Estimates, from a fitted model

For each compound: ML-estimated bulk modulus [gigapascals]; ML-estimated atomic volume [Å³ per atom]
NbCoS, 171, 13.98
Tb17H17S2, 72, 16.64
Ca3Fe2H12O12, 63, 8.66
In3NbO7, 164, 12.22
Mg3Cd8CuTe12, 37.9, 32.4
Na3CaPCO7, 58, 12.41
YPt2O4, 203, 12.25
O5Sc6, 160, 12.22
MnScNi2, 121, 14.03
CuSi2N3, 215, 10.07
Ba2O, 15.9, 41.3
Mg2Os2O7, 179, 10.74
NiH2MoO5, 61, 10.79
Au2C4CoN4 (space group P6_222), 21.4, 17.07
HoNbSeW, 122, 19.69
Mn3In7Ge2HO18, 148, 12.11
Tl0.2Zn0.8 (space group Im-3m), 59, 17.89
TiMoFe, 201, 14.25
LaCo0.43Fe0.57O3, 154, 11.78
NiK2MoO5 (space group C2/c), 46.7, 15.50
KInBr9, 9.7, 34.8
LuCrN3 (space group Pnma), 156, 11.46
Sr3Sb2, 34.6, 36.7
PdCl4 (space group Pbca), 15.6, 24.3
NdH2NO5, 53, 10.56
FeI3 (space group P21/c), 12.3, 35.8
Na24Ga136, 46.9, 20.6
Zn2.6Ni0.4P, 81, 16.26
KCaGa3H3Cl9, 14.4, 24.3
C3As3.2N4.8, 14.8, 16.86
NbNi2Ge, 182, 13.13
LaSeBr, 44.7, 29.6